Calculated results with some random noise added

[approximate HSE06 hybrid DFT] monoclinic ZrO2, Sc_Zr-V_O complex: transition level above valence band (+1/0) = 4.28 eV
[approximate r2SCAN meta-GGA] HfZrO4 (space group Pc), Cr migration by the interstitial mechanism, ordered ferroelectric, charge +3, unpaired electrons: 3: migration barrier (along [1 0 0]) = 3.63 eV
[approximate HSE06 hybrid DFT] hexagonal GaN, P_N-N_i complex: binding energy (positive if they attract) (P_N(0) + N_i(+1) → P_N–N_i(+1)) = -0.01 eV
[approximate HSE06 hybrid DFT] bixbyite In2O3, boron interstitial migration, triply positive: migration barrier (in all three dimensions) = 1.47 eV
[approximate HSE06 hybrid DFT] wurtzite AlN (space group P63mc), Li on Al's site next to a vacancy of N: binding energy (positive if they attract) (between neutral defects) = 5.42 eV
[approximate HSE06 hybrid DFT] antiferrodistortive TiSrO3, V_Sr-V_Sr complex (remark: sensitive to the host's soft mode; the perfect host can distort, which the reference lacks; v_Sr–v_Sr(-4) may not be converged): binding energy (positive if they attract) (Fermi level at the conduction band's bottom) = 0.12 eV
[approximate HSE06 hybrid DFT] c-Si, Al_Si-C_Si complex: binding energy (positive if they attract) (Al_Si(-1) + C_Si(0) → Al_Si–C_Si(-1)) = 0.54 eV
[approximate r2SCAN meta-GGA] TaN (space group P-6m2), B migration by the interstitial mechanism, WC-type: migration barrier (within the (0 0 1) plane) = 0.01 eV
[approximate HSE06 hybrid DFT] cubic GaAs, Be_Ga-Cu_Ga complex: binding energy (positive if they attract) (Be_Ga(-1) + Cu_Ga(-2) → Be_Ga–Cu_Ga(-3)) = -0.62 eV
[approximate r2SCAN meta-GGA] β-Si3N4, iron interstitial migration, singly positive, unpaired electrons: 3: migration barrier (along [0 0 1]) = 0.66 eV
[approximate HSE06 hybrid DFT] alpha-quartz GeO2, Si_Ge-Y_Ge complex (remark: Si_Ge–Y_Ge can rearrange into a lower defect; Y_Ge can rearrange into a lower defect): binding energy (positive if they attract) (Fermi level at mid-gap) = -0.1 eV
[approximate HSE06 hybrid DFT] 4H-SiC, carbon-vacancy-assisted migration of carbon-site boron, singly negative: migration barrier (within the (0 0 1) plane) = 4.18 eV
[approximate HSE06 hybrid DFT] orthorhombic HfO2 (space group Pca2_1), Sr_Hf-Ti_Hf complex (remark: the host may rearrange around Sr_Hf–Ti_Hf(0)): binding energy (positive if they attract) (Sr_Hf(0) + Ti_Hf(0) → Sr_Hf–Ti_Hf(0)) = 0.9 eV
[approximate HSE06 hybrid DFT] Ge-I, C_Ge-N_Ge complex: transition level below conduction band (0/-1) = 0.42 eV
[approximate HSE06 hybrid DFT] rhombohedral LaAlO3 (space group R-3c), Mg on Al's site next to interstitial H: binding energy (positive if they attract) (Mg_Al(0) + H_i(+1) → Mg_Al–H_i(+1)) = 0.08 eV
[approximate HSE06 hybrid DFT] α-quartz SiO2 (space group P3221), Ge on Si's site next to P on Si's site (remark: the host may rearrange around Ge_Si–P_Si(-1)): binding energy (positive if they attract) (Ge_Si(0) + P_Si(-1) → Ge_Si–P_Si(-1)) = 1.2 eV
[approximate HSE06 hybrid DFT] alpha-Al2O3 (space group R-3c), Si on Al's site next to Ti on Al's site: binding energy (positive if they attract) (Si_Al(+1) + Ti_Al(+1) → Si_Al–Ti_Al(+2)) = -0.51 eV
[approximate HSE06 hybrid DFT] cubic Y2O3 (space group Ia-3), F on O's site next to Zr on Y's site: binding energy (positive if they attract) (F_O(-1) + Zr_Y(+1) → F_O–Zr_Y(0)) = 0.14 eV
[approximate HSE06 hybrid DFT] A-La2O3, C_O center: transition level above valence band (0/-1) = 3.03 eV
[approximate HSE06 hybrid DFT] c-BN, C_B-C_N complex: binding energy (positive if they attract) (Fermi level at mid-gap) = 2.12 eV
[approximate HSE06 hybrid DFT] cubic Sc2O3 (space group Ia-3), Al_Sc-V_O complex: transition level below conduction band (0/-1) = 0.65 eV
[approximate HSE06 hybrid DFT] zinc-blende CdTe, antimony interstitial migration, singly positive (remark: The search reached its limit of time before it had tried every likely hop, so a lower path is likelier than usual): migration barrier (in all three dimensions) = 0.87 eV